Estimated by a model fitted to DFT

Within ML-estimated r²SCAN+rVV10, Pm-3m ErMg(110) on F-43m GaN(110) (remark: this method failed a lab check: work of separation) is found to have an interface separation energy of 2.92 J/m².

Within ML-estimated r²SCAN+rVV10, Au(111) with a Ni₃N(0001) overlayer is found to have an interface separation energy of 3.28 J/m².

Within ML-estimated r²SCAN+rVV10, BaSe(100) with a trigonal SiO₂(101̄1) overlayer is found to have an interface separation energy of 1.45 J/m².

Within ML-estimated r²SCAN+rVV10, CaCrO₄(101) with a RhTe(101̄0) overlayer (remark: this method failed a lab check: work of separation) is found to have an interface separation energy of 0.47 J/m².

Within ML-estimated r²SCAN+rVV10, a Sr(001)/TaB(111) stack (remark: this method has passed no lab check, and failed one on pairs that react) is found to have a work of interfacial separation per unit area of 1.84 J/m².

Within ML-estimated r²SCAN+rVV10, Sb₂S₃(100) with a PdHg(110) overlayer (remark: this method failed a lab check: work of separation) is found to have an interface separation energy of 0.67 J/m².

Within ML-estimated r²SCAN+rVV10, P-6m2 MoC(10-11) on Fm-3m Ir2P(110) is found to have an interface separation energy of 4.18 J/m².

Within ML-estimated r²SCAN+rVV10, CaGe₂O₅(010) with a Zr₂Ni(110) overlayer (remark: this method failed a lab check: work of separation) is found to have an interface separation energy of 2.91 J/m².

Ca₃VN₃(010) with a NaNO₃(0001) overlayer was studied in ML-estimated r²SCAN+rVV10, where its interface separation energy equals 0.8 J/m².

Within ML-estimated r²SCAN+rVV10, Ga(001) with a Bi(0001) overlayer is found to have an interface separation energy of 0.64 J/m².

a Cd(0001)/LiCl(001) stack was studied in ML-estimated r²SCAN+rVV10 (remark: this method failed a lab check: a work of adhesion's change between two substrates), where its work of interfacial separation per unit area equals 0.32 J/m².

Within ML-estimated r²SCAN+rVV10, cubic ZnS(110) with a PrCd(111) overlayer (remark: this method failed a lab check: work of separation) is found to have an interface separation energy of 1.54 J/m².